TiP in Pnma by ML-r²SCAN => σ_abs/V for a small spherical nanoparticle in water at λ = 700–1350 nm 5.48 μm²/μm³
Y3F4Sn4 in No. 187 by ML-r²SCAN => σ_abs/V for a small spherical nanoparticle in water at λ = 700–1350 nm 4.67 μm²/μm³